## amorphous Ti17.1Si14.3Hf3.5O56N9.1
ML-r2SCAN+rVV10 results
remark: a learned potential made the glass
formation energy E_f: -2.9 eV per atom

## amorphous Ni48P31W21
ML-r2SCAN meta-GGA results
remark: a learned potential made the glass
formation energy E_f: -0.2 eV per atom

## amorphous iron-niobium-boron (74 at.% Fe, 20 at.% Nb and 6 at.% B)
ML-r2SCAN meta-GGA results
remark: a learned potential made the glass
formation energy E_f: 0.1 eV per atom

## amorphous W-doped SiO2 (17 cation % W)
ML-r2SCAN+rVV10 results
remark: a learned potential made the glass
formation energy E_f: -2.8 eV per atom

## amorphous Zn89Mg11 oxide
ML-r2SCAN+rVV10 results
remark: a learned potential made the glass
formation energy E_f: -1.7 eV per atom

## amorphous indium-germanium-tellurium-sulfur (7 at.% In, 13 at.% Ge, 17 at.% Te and 63 at.% S)
ML-r2SCAN+rVV10 results
remark: a learned potential made the glass
formation energy E_f: -0.1 eV per atom

## amorphous Si-doped Bi2O3 (24 cation % Si)
ML-r2SCAN+rVV10 results
remark: a learned potential made the glass
formation energy E_f: -1.8 eV per atom

## amorphous Sn-Ga-P-O (cation ratio Sn:Ga:P = 46:33:21)
ML-r2SCAN+rVV10 results
remark: a learned potential made the glass
formation energy E_f: -2.0 eV per atom